Estimates for ideal, clean interfaces

Crystal	Method	Remark	Work of separation [J m⁻²]
AuSn4(001) [Ccce] on a CaPtO3(011) [Cmcm] substrate	estimated r2SCAN+rVV10	this method failed a lab check: work of separation	1.86
Ti5Se4(100) [I4/m] on a Ni3Ge(110) [Pm-3m] substrate	estimated r2SCAN+rVV10	-	2.03
AuSn(0001) [P63/mmc] on a Sc2C(10-10) [P-3m1] substrate	estimated r2SCAN+rVV10	-	3.15
Cmc21 BaZnF4(010) on C2/m HgCdO2(11-1)	estimated r2SCAN+rVV10	-	0.55
TaB2(10-11) [P6/mmm] on a Rb2Te(110) [Fm-3m] substrate	estimated r2SCAN+rVV10	this method failed a lab check: work of separation	0.66
Pm-3m YZn(100) on Fm-3m Pt(100)	estimated r2SCAN+rVV10	-	5.24
Fe4N(111) [Pm-3m] on a Pr(0001) [P63/mmc] substrate	estimated r2SCAN+rVV10	-	2.83
Cu(100) [Fm-3m] on a NaInSe2(10-14) [R-3m] substrate	estimated r2SCAN+rVV10	this method failed a lab check: work of separation	1.18
TlBiTe2(01-12) [R-3m] on a BaS3(100) [P-421m] substrate	estimated r2SCAN+rVV10	-	0.38
Ti3Al(10-10) [P63/mmc] on a MoO2(010) [P21/c] substrate	estimated r2SCAN+rVV10	-	4.54
Ta4AlC3(0001) [P63/mmc] on a NbTe4(111) [P4/mcc] substrate	estimated r2SCAN+rVV10	-	2.76
TiO2(100) [P42/mnm] on a LiI(100) [Fm-3m] substrate	estimated r2SCAN+rVV10	-	0.26
CdSe(10-10) [P63mc] on a RuGa2(010) [Fddd] substrate	estimated r2SCAN+rVV10	-	1.37
TiN(001) deposited on Al-terminated 312 MAX-type Ti3AlC2(0001)	estimated r2SCAN+rVV10	this method has passed no lab check, and failed one on pairs that react	1.43
Ac(100) [Fm-3m] on a Cu2ZnGeSe4(001) [I-42m] substrate	estimated r2SCAN+rVV10	this method failed a lab check: work of separation	2.67
SrSnO3(010) [Pnma] on a TaON(100) [P21/c] substrate	estimated r2SCAN+rVV10	-	1.2
MgB2(10-11) [P6/mmm] on a WSi2(101) [I4/mmm] substrate	estimated r2SCAN+rVV10	-	3.97
NbSi2(0001) [P6222] on a SnO2(100) [P42/mnm] substrate	estimated r2SCAN+rVV10	this method failed a lab check: work of separation	2.21
Y2C3(100) [I-43d] on a NiO(100) [Fm-3m] substrate	estimated r2SCAN+rVV10	this method failed a lab check: work of separation	1.31
Mo(111) [Im-3m] on a ScPt(110) [Pm-3m] substrate	estimated r2SCAN+rVV10	-	3.21
YB2(11-20) [P6/mmm] on a Sr(0001) [P63/mmc] substrate	estimated r2SCAN+rVV10	-	1.53
Cmcm CaTi2O4(010) on Fm-3m VN(100)	estimated r2SCAN+rVV10	-	2.19
Ag(111) [Fm-3m] on a ZnSe(110) [F-43m] substrate	estimated r2SCAN+rVV10	this method failed a lab check: work of separation	0.75
R3m NiS(11-20) on P41212 SiO2(100)	estimated r2SCAN+rVV10	this method failed a lab check: work of separation	1.28
Mo3Ge(111) [Pm-3n] on a PtAl(111) [P213] substrate	estimated r2SCAN+rVV10	-	4.35
ScAlN2(110) [Pmc21] [wurtzite (10-10)] on an AlAs(110) [F-43m] substrate	estimated r2SCAN+rVV10	-	1.24
MnPd(001) [P4/mmm] on a Sr3P4(100) [Fdd2] substrate	estimated r2SCAN+rVV10	this method failed a lab check: work of separation	2.26
Fddd TiGe2(001) on Fm-3m Co2MnSn(111)	estimated r2SCAN+rVV10	-	3.88
LaTaO4(001) [P21/c] on an YScO3(100) [Pnma] substrate	estimated r2SCAN+rVV10	-	1.7
Ag2F(10-10) [P-3m1] on a Ge3N4(10-10) [P31c] substrate	estimated r2SCAN+rVV10	this method failed a lab check: work of separation	1.83
TaN(10-10) [P-6m2] on a BP(100) [F-43m] substrate	estimated r2SCAN+rVV10	this method failed a lab check: work of separation	1.95
P63/mmc Ti(10-10) on Pnma PdGe(101)	estimated r2SCAN+rVV10	-	3.8